Estimates from a network trained on simulations for possibly hypothetical materials.

Calculations on a N-on-O substitution in LuNbO$_{4}$ (lutetium orthoniobate) (space group C2/c) with ML-r2SCAN with HSE06 band edges (remark: further charges may be stable) yield an E(0/+1) - E$_{VBM}$ of 1.8 eV.
With ML-DFT (r2SCAN), we obtain for a (131)-oriented surface of WPdB$_{3}$ (space group Cmcm) a surface energy of 1.5 J m-2.
With ML-DFT (r2SCAN), we obtain for VCeK$_{2}$PO$_{8}$ (space group P2$_{1}$/c) a predicted energy gap of 1.9 eV.
Calculations on an O-on-N substitution in TiSrN$_{2}$ (space group P4/nmm) with ML-hybrid DFT (HSE06) (remark: further charges may be stable) yield an E(0/+1) - E$_{VBM}$ of 2.0 eV.
Calculations on Nb$_{3}$PoBr$_{7}$ (space group P1) with ML-r2SCAN and r2SCAN+rVV10 yield a static dielectric constant κ of 8.
Calculations on BaNaN (space group Pca2$_{1}$) (temperature: 300) with ML-r2SCAN+rVV10 yield a directionally averaged lattice thermal conductivity κ$_{l}$ at 300 K for a monoisotopic composition (Peierls–Boltzmann equation, r2SCAN) of 2.0 W m-1 K-1.
Calculations on the SrTiO$_{3}$/SrHf$_{x}$Sn$_{1-x}$O$_{3}$ (x = 0.75) heterojunction, pseudomorphic on SmInO$_{3}$(001) with an ML model of a dielectric-dependent hybrid with spin–orbit coupling (remark: this method failed a lab check) yield a band offset VBM(first layer) − VBM(second layer) of 1.0 eV.
Calculations on IrSi64 (space group R-3m) with ML-DFT (r2SCAN) yield a Drude plasma frequency of 1.4 eV.